Machine-learning estimates for known or invented materials (not simulated directly):

ML-r²SCAN gives the (20-1) surface of Ga2Al2GeO8 [C2/m] an IP of 8.36 eV.

ML-r²SCAN gives the (0 0 1) surface of ZnBi [Pbca] an IP of 4.39 eV.

ML-r²SCAN predicts that the (1 1 -1) surface of Na<sub>2</sub>AgMg<sub>2</sub>TaS<sub>6</sub> [C2/m] has an IP of 5.06 eV.

ML-r²SCAN predicts that the (-111) surface of Gd3ScO6 [P-1] has an IP of 5.64 eV.

ML-r²SCAN predicts that the (2 1 1) surface of LiMg<sub>6</sub>InS<sub>8</sub> [Fm-3m] has an IP of 5.46 eV.

ML-r²SCAN predicts that the (1 1 1) surface of boron sulfide (B<sub>2</sub>S<sub>3</sub>) [Cm] has an IP of 6.24 eV.

ML-r²SCAN gives the (31-1) surface of Re3HS4 [C2/m] an IP of 5.67 eV.

ML-r²SCAN gives the (100) surface of Rb3VO4 [C2/c] an IP of 4.15 eV.